Estimated by a model fitted to DFT

θ-Al2O3 (space group C2/m), migration of the Ag interstitial, doubly positive / surrogate HSE06 / migration barrier 0.57 eV
4H-SiC, B(C)–Bi(C) / ML-HSE06 / complex binding energy for p-type limit, EF = Ev (energy cost of separating the pair) 0.99 eV
ZnO, Lu(Zn)–Ti(Zn) / surrogate HSE06 / complex binding energy for neutral pair from neutral constituents (energy cost of separating the pair) -0.4 eV
GaN, C(N)–Y(Ga) / ML-estimated HSE06 / complex binding energy for C(N)^- + Y(Ga)^0 -> (C(N)–Y(Ga))^- (energy cost of separating the pair) -0.43 eV
wurtzite BeO, N(O)–Fe(i) / ML-predicted HSE06 / complex binding energy for N(O)^- + Fe(i)^0 -> (N(O)–Fe(i))^- (energy cost of separating the pair) 0.5 eV
m-ZrO2, Nb(Zr)–W(Zr) / ML-predicted HSE06 (remark: shallow levels aren't counted) / Ec − ε(0/-) 0.79 eV
alpha-quartz SiO2, Ca(Si)–Ge(Si) / ML-estimated HSE06 / complex binding energy for Ca(Si)^- + Ge(Si)^0 -> (Ca(Si)–Ge(Si))^- (energy cost of separating the pair) 0.2 eV
monoclinic ordered Hf0.5Zr0.5O2 (space group Pc), Mn(Zr)–Y(Hf), an ordered alloy / ML-predicted HSE06 / complex binding energy for Mn(Zr)^2- + Y(Hf)^- -> (Mn(Zr)–Y(Hf))^3- (energy cost of separating the pair) -0.22 eV
Si, Ag(Si)–V(Si) / ML-HSE06 / complex binding energy for Ag(Si)^+ + V(Si)^0 -> (Ag(Si)–V(Si))^+ (energy cost of separating the pair) 3.01 eV
ordered crystalline ZnGaInO4 (space group P2/m), migration of the Fe interstitial, singly positive / estimated HSE06 / migration barrier 0.34 eV
orthorhombic NiSi (space group Pnma), vacancy-assisted diffusion of substitutional Ba on Si sites / ML-r²SCAN / migration barrier 2.26 eV
InP, Fe(In)–V(P) / ML-predicted HSE06 / complex binding energy for n-type limit, EF = Ec (energy cost of separating the pair) 0.36 eV
cubic Sc2O3 (space group Ia-3), Cl(O)–Y(Sc) / ML-predicted HSE06 / complex binding energy for Cl(O)^+ + Y(Sc)^0 -> (Cl(O)–Y(Sc))^+ (energy cost of separating the pair) 0.16 eV
zircon (ZrSiO4), Be(Zr)–V(Zr) / surrogate HSE06 (remark: shallow levels aren't counted) / ε(3-/4-) − Ev 2.24 eV
monoclinic HfO2 (space group P2_1/c), Ti(Hf)–Cu(i) / ML-HSE06 / complex binding energy for Ti(Hf)^- + Cu(i)^- -> (Ti(Hf)–Cu(i))^2- (energy cost of separating the pair) 0.27 eV
cubic Y2O3 (space group Ia-3), Mo on Y's site next to interstitial O / surrogate HSE06 / complex binding energy for Mo(Y)^0 + O(i)^2- -> (Mo(Y)–O(i))^2- (energy cost of separating the pair) 0.3 eV
cuprite Cu2O (space group Pn-3m), migration of the K interstitial, singly positive / surrogate HSE06 / migration barrier 0.23 eV
zinc-blende GaAs (space group F-43m), Ge on Ga's site next to O on As's site / ML-estimated HSE06 (remark: shallow levels aren't counted) / ε(2+/0) − Ev 0.33 eV
bixbyite In2O3, Ca(In)–O(i) / ML-HSE06 (remark: shallow levels aren't counted) / Ec − ε(2+/+) 2.42 eV
β-Si3N4 (space group P6_3/m), migration of the Pd interstitial, singly positive / ML-estimated r²SCAN / migration barrier 0.29 eV
Ge, Al(Ge)–Te(Ge) / surrogate HSE06 / complex binding energy for neutral pair from neutral constituents (energy cost of separating the pair) 1.59 eV
ZnSe, vacancy-assisted diffusion of substitutional As on Se sites, singly negative / ML-r²SCAN / migration barrier 2.33 eV
hexagonal La2O3, K(La)–N(O) / ML-estimated HSE06 / complex binding energy for K(La)^2- + N(O)^5+ -> (K(La)–N(O))^3+ (energy cost of separating the pair) 2.21 eV
2H-WSe2, Re(W)–Zr(W) / ML-predicted HSE06 (remark: shallow levels aren't counted) / ε(0/-) − Ev 0.17 eV
hexagonal BN (space group P6_3/mmc), migration of the Al interstitial, net charge 0 / surrogate r²SCAN / migration barrier 0.28 eV
rutile TiO2, Al(Ti)–Na(Ti) / ML-estimated HSE06 / complex binding energy for neutral pair from neutral constituents (energy cost of separating the pair) 0.6 eV
AlN, pair made of a Sc atom occupying an Al lattice site and interstitial vanadium / ML-HSE06 (remark: shallow levels aren't counted) / ε(2+/+) − Ev 2.64 eV
LiTaO3 (space group R3c), Hf migration by the interstitial mechanism, rhombohedral, charge +4 / ML-predicted r²SCAN / migration barrier 3.36 eV
zinc-blende Si0.5Ge0.5, Bi(Ge)–Br(Ge), an ordered alloy / estimated HSE06 / complex binding energy for Bi(Ge)^+ + Br(Ge)^- + e⁻ -> (Bi(Ge)–Br(Ge))^- (energy cost of separating the pair) 0.65 eV
rutile SnO2 (space group P42/mnm), Ag on Sn's site next to interstitial Cu / ML-HSE06 / complex binding energy for Ag(Sn)^2- + Cu(i)^+ -> (Ag(Sn)–Cu(i))^- (energy cost of separating the pair) 3 eV
WS2 (space group P63/mmc), Cl migration by the interstitial mechanism, bulk 2H, charge +1 / ML-predicted r²SCAN / migration barrier 0.84 eV
β-Ga2O3 (space group C2/m), vacancy-assisted diffusion of substitutional Re on Ga sites, singly positive / ML-HSE06 / migration barrier 3.01 eV